Values estimated by a neural network for known or invented materials

[ML-HSE06 hybrid DFT] Cs2F6OTe [No. 9]: E_form = -2.32 eV per atom
[ML-r2SCAN meta-GGA] InLa4N5 [No. 79], calculated at 300 K: isotope-pure lattice thermal conductivity (LTC) = 2.72 W/m-K
[ML-r2SCAN meta-GGA] Co2Ir12Pt3Rh3 [Cc]: incompressibility = 327 GPa
[ML-r²SCAN+U] Ba4BiO10Rh3 [No. 55]: CBM effective mass = 1.64 m₀
[ML-r²SCAN+rVV10] Ba5Mg3Sn2Te12 [P-421c]: CBM effective mass = 0.48 m₀
[ML-r2SCAN meta-GGA] Li5Nb5O18W [No. 143]: predicted E_gap = 3.58 eV
[ML-r²SCAN+rVV10] Ba5Sb4 [No. 64]: hole effective mass = 0.55 m₀
[ML-r²SCAN+rVV10] NaAgSnCl3F [C2/c]: E_form = -1.55 eV per atom
[an ML model of a dielectric-dependent hybrid+SOC] Ca0.5Sr0.5SnO3–strontium titanate heterointerface, pseudomorphic on SrTiO3(001) (remark: this method failed a lab check): conduction band offset of SrTiO3 with respect to Sr0.5Ca0.5SnO3 = -0.49 eV
[ML-r²SCAN+U] F6FrMgV [No. 74]: E_form = -3.45 eV per atom
[an ML model of the study of adsorption in HSE06 (starting from r²SCAN's structures)] In2Mn3(0001) surface [No. 194]: sulfur adsorption energy calculated with the HSE06 hybrid functional = -2.25 eV
[ML-r²SCAN with HSE06 band edges] BrO4Sc3 [No. 63], Br antisite on the O site (Br_O), growth conditions giving the lowest defect formation energy (remark: further charges may be stable): midgap formation energy = 0.24 eV
[ML-r2SCAN meta-GGA] Sr4N2Se [Cmcm], (011) surface, from the bulk band edges: valence band maximum below the vacuum level = 2.47 eV
[ML-r2SCAN meta-GGA] Nb2Ta4Zn9(11-20) surface [No. 148]: γ_surf = 2.11 J m-2
[ML-r2SCAN meta-GGA] Sn3Y3Zr2 [No. 193]: plasma frequency ωp = 1.94 eV
[ML-r²SCAN+rVV10] Be5Te4Se [P3m1], (11-20) surface: valence band maximum below the vacuum level = 5.55 eV